Machine-learning estimates, not calculations

With ML-HSE06, we obtain for the magnesium-sodium pair (Mg_C–Na_i) in 3C-SiC (F-43m, #216) an E_bind (positive if bound) for Mg_C²⁺ + Na_i⁺ ⇌ (Mg_C-Na_i)³⁺ of -0.19 eV.